BKMn2NiO6 (P4_32_12)
functional: ML-r²SCAN+U
CBM effective mass: 4.8 m_e

Ag2Ba2MgP4 (C2/m)
functional: ML-r²SCAN, quasi-harmonic to first order
mean linear thermal expansion coefficient at 300 K from r2SCAN: 17.0 ppm/°C